Formula; Symmetry; Method; Absorptive part of the interband relative permittivity at 1 eV
cubic intermetallic Ni2ZnAl; Fm-3m; ML-r²SCAN; 5.00
hexagonal intermetallic LaScPt4Ga2; P-6m2; ML-r²SCAN; 33.0
LaHf2; C2/c; ML-r²SCAN; 47.9
tetragonal intermetallic Cu3Au12Zn; P4/mmm; ML-r²SCAN; 8.4